Machine-learning estimates, not calculations

Task: estimate the ML-HSE06 result for Be on Ga's site next to Sc on Ga's site in zinc-blende GaAs in F-43m.
Answer: binding energy Eb (energy cost of separating the pair) for neutral pair from neutral constituents 0.03 eV

Q: What does ML-predicted HSE06 give for a complex of a Si-for-B substitution and a Cu-for-B substitution in cubic boron monoarsenide in F-43m?
A: The binding energy Eb (energy cost of separating the pair) for neutral pair from neutral constituents is 1.91 eV.

Q: What does ML-HSE06 give for the Y(Sr)–Hf(Ti) pair in tetragonal strontium titanium trioxide?
A: The binding energy Eb (energy cost of separating the pair) for neutral pair from neutral constituents is -0.15 eV.

Q: What does estimated HSE06 give for F on C's site next to interstitial Na in 4H-SiC in P63mc?
A: The binding energy Eb (energy cost of separating the pair) for F(C)^+1 + Na(i)^+1 ⇌ (F(C)–Na(i))^+2 is 0.33 eV.

Q: What does ML-estimated HSE06 give for the W(B)–Ga(B) pair in zinc-blende boron nitride?
A: The binding energy Eb (energy cost of separating the pair) for neutral pair from neutral constituents is 0.42 eV.

Task: estimate the ML-predicted HSE06 result for the Nb(Ge)–Ga(Ge) pair in tetragonal germanium(IV) oxide.
Answer: binding energy Eb (energy cost of separating the pair) for EF at midgap 0.52 eV

Q: What does ML-estimated HSE06 give for the Li(i)–Cr(i) pair in diamond-cubic germanium in Fd-3m, no. 227?
A: The binding energy Eb (energy cost of separating the pair) for Cr(i)^+1 + Li(i)^+1 ⇌ (Cr(i)–Li(i))^+2 is 0.02 eV.

Task: estimate the ML-estimated HSE06 result for the Cl(i)–Ga(Zr) pair in monoclinic zirconium(IV) oxide.
Answer: binding energy Eb (energy cost of separating the pair) for Ga(Zr)^-1 + Cl(i)^-1 ⇌ (Ga(Zr)–Cl(i))^-2 0.54 eV

Task: estimate the ML-predicted HSE06 result for the Zr(Be)–F(O) pair in wurtzite beryllium monoxide.
Answer: binding energy Eb (energy cost of separating the pair) for F(O)^-3 + Zr(Be)^-2 ⇌ (F(O)–Zr(Be))^-5 2.55 eV

Task: estimate the ML-estimated HSE06 result for the Zn(Ga)–P(Ga) pair in beta-gallium sesquioxide.
Answer: binding energy Eb (energy cost of separating the pair) for P(Ga)^+2 + Zn(Ga)^0 ⇌ (P(Ga)–Zn(Ga))^+2 0.44 eV

Q: What does ML-predicted HSE06 give for interstitial Cl next to interstitial Co in wurtzite GaN in P63mc?
A: The binding energy Eb (energy cost of separating the pair) for Cl(i)^0 + Co(i)^+1 ⇌ (Cl(i)–Co(i))^+1 is 0.65 eV.

Q: What does ML-HSE06 give for Ge on Cd's site next to a vacancy of Te in zinc-blende CdTe in F-43m?
A: The binding energy Eb (energy cost of separating the pair) for EF at the VBM is -1.16 eV.